Machine-learning estimates, not calculations

We ran ML-predicted r²SCAN+rVV10 on P4/mbm V3B2(110) on R-3c AlF3(11-20) (remark: this method failed a lab check: work of separation) and found that its work of separation is 1.25 J/m².
We ran ML-predicted r²SCAN+rVV10 on Bi2Ir2O7(111) on a Cs2SnCl6(111) substrate (remark: this method failed a lab check: work of separation) and found that its work of separation is 0.73 J/m².
When HfW2(111) on a rhombohedral Al2O3(0001) substrate is calculated with ML-predicted r²SCAN+rVV10 (remark: this method failed a lab check: work of separation), the work of separation is 2.57 J/m².
We ran ML-predicted r²SCAN+rVV10 on Zr3AlN(010) on a ZrS2(0001) substrate (remark: this method failed a lab check: work of separation) and found that its work of separation is 2.46 J/m².
We ran ML-predicted r²SCAN+rVV10 on Ni(111) in contact with N-terminated ε-Fe2N-structured Ta2N(0001) (remark: this method has passed no lab check, and failed one on pairs that react) and found that its work of separation is 3.09 J/m².
We ran ML-predicted r²SCAN+rVV10 on YB4(100) on a SnF4(001) substrate (remark: this method failed a lab check: work of separation) and found that its work of separation is 2.13 J/m².
We ran ML-predicted r²SCAN+rVV10 on Imm2 Cu2GeTe3(010) on Fm-3m Co(111) and found that its work of separation is 1.68 J/m².
We ran ML-predicted r²SCAN+rVV10 on Cr(110) in contact with C40-structured TaSi2(10−11) (remark: this method has passed no lab check, and failed one on pairs that react) and found that its work of separation is 4.27 J/m².
When P4/mbm Hf3Si2(110) on P63/mmc Cd(10-11) is calculated with ML-predicted r²SCAN+rVV10, the work of separation is 2.92 J/m².
We ran ML-predicted r²SCAN+rVV10 on Ni5Ge3(110) on an Er(10-10) substrate and found that its work of separation is 3.69 J/m².
When Mo(111) on an AlP(111)A substrate is calculated with ML-predicted r²SCAN+rVV10 (remark: this method failed a lab check: work of separation), the work of separation is 3.59 J/m².
When Fm-3m PbF2(111) on Fm-3m Rb2SnCl6(111) is calculated with ML-predicted r²SCAN+rVV10, the work of separation is 0.34 J/m².
We ran ML-predicted r²SCAN+rVV10 on TiAl3(001) on a BaHCl(101) substrate (remark: this method failed a lab check: work of separation) and found that its work of separation is 0.99 J/m².
When CoSi2(110) on a Cu(110) substrate is calculated with ML-predicted r²SCAN+rVV10, the work of separation is 3.06 J/m².
When Pm-3m NbO(100) on P-31m CdAs2O6(10-12) is calculated with ML-predicted r²SCAN+rVV10 (remark: this method failed a lab check: work of separation), the work of separation is 3.42 J/m².
We ran ML-predicted r²SCAN+rVV10 on ZrIr3(100) on a Pd4Se(001) substrate and found that its work of separation is 4.46 J/m².
When Fm-3m Co2MnSi(111) on F-43m BAs(111)B is calculated with ML-predicted r²SCAN+rVV10 (remark: this method failed a lab check: work of separation), the work of separation is 3.21 J/m².
When Pm-3m PdCu3(110) on Fm-3m YB12(110) is calculated with ML-predicted r²SCAN+rVV10, the work of separation is 3.5 J/m².
When Sc(0001) on ZnO(11−20) (wurtzite structure) is calculated with ML-predicted r²SCAN+rVV10 (remark: this method failed a lab check: a work of adhesion's change between two substrates), the work of separation is 3.77 J/m².
When R-3m Sb2Te3(0001) on Fd-3m MgAl2O4(111) is calculated with ML-predicted r²SCAN+rVV10, the work of separation is 0.9 J/m².
We ran ML-predicted r²SCAN+rVV10 on NiSb(0001) on a SrHg(100) substrate and found that its work of separation is 2.22 J/m².
When InTe(111) on a Ba2Bi2O5(10-1) substrate is calculated with ML-predicted r²SCAN+rVV10 (remark: this method failed a lab check: work of separation), the work of separation is 0.37 J/m².
We ran ML-predicted r²SCAN+rVV10 on MoGe2(100) on an InBr(110) substrate (remark: this method failed a lab check: work of separation) and found that its work of separation is 0.83 J/m².
We ran ML-predicted r²SCAN+rVV10 on Ta5Ge3(110) on a KAgO(110) substrate (remark: this method failed a lab check: work of separation) and found that its work of separation is 2.61 J/m².
We ran ML-predicted r²SCAN+rVV10 on V3Sb(100) on a BeS(100) substrate (remark: this method failed a lab check: work of separation) and found that its work of separation is 2.47 J/m².
When PaAs2(001) on a CoPt(100) substrate is calculated with ML-predicted r²SCAN+rVV10, the work of separation is 3.55 J/m².
We ran ML-predicted r²SCAN+rVV10 on WB2(0001) on an YZn(111) substrate and found that its work of separation is 3.7 J/m².
We ran ML-predicted r²SCAN+rVV10 on Sm2O2S(0001) on a SrMg2As2(0001) substrate and found that its work of separation is 0.86 J/m².
When P4/mmm MnPt(001) on Fm-3m YSe(100) is calculated with ML-predicted r²SCAN+rVV10, the work of separation is 2.46 J/m².
When Hf3Si2(110) on a Ge(111) substrate is calculated with ML-predicted r²SCAN+rVV10 (remark: this method failed a lab check: work of separation), the work of separation is 3.13 J/m².
When YPt3(100) on a BiOF(001) substrate is calculated with ML-predicted r²SCAN+rVV10 (remark: this method failed a lab check: work of separation), the work of separation is 1.07 J/m².
When Im-3m K(110) on C2/c BiVO4(010) is calculated with ML-predicted r²SCAN+rVV10 (remark: this method failed a lab check: work of separation), the work of separation is 1.15 J/m².